Neural-network predictions for materials that may not exist:

BaMn2F6 (space group #162) was studied in ML-r2SCAN+U and HSE06, where its static dielectric constant equals 8.2. Within ML-PBE0, ZnTaF7 (space group #11) is found to have a static dielectric constant of 7.7.